Estimates, from a fitted model

For each compound: ML-estimated atomic volume [Å³ per atom]; ML-estimated microhardness [gigapascals]
Br₉Fe₂K₃: 30.2 0.82
SbH₅C₇Br₆O (P2₁/m): 18.67 1.48
K2NaCuF6: 14.00 2.41
B₂Cs₅O₁₃P₃ (P2₁): 17.18 3.16
K2Mn3Cl8: 26.6 0.67
FeHfI₆: 36.3 1.01
Ge₁₆Mg₃₂O₆₃: 10.51 9.6
Ag₄Ge₇O₂₁SrTi₂: 13.09 7.1